# Learned estimates of DFT results for possibly hypothetical materials (not first-principles results)

compound; theory; remark; predicted Tauc optical gap [eV]
amorphous Sb19Sn12Se69; ML-r²SCAN with HSE06's shift; "a learned potential made the glass; this method failed a lab check"; 1.17
amorphous 69.7SiO2–14.3B2O3–10.3TiO2–5.7ZrO2 (mol%); ML-r²SCAN with HSE06's shift; "a learned potential made the glass; this method failed a lab check"; 5.11
amorphous Al oxynitride with 53% N; ML-r²SCAN with HSE06's shift; "a learned potential made the glass; this method failed a lab check"; 4.08
amorphous Ga8S92; ML-r²SCAN with HSE06's shift; "a learned potential made the glass; this method failed a lab check"; 2.23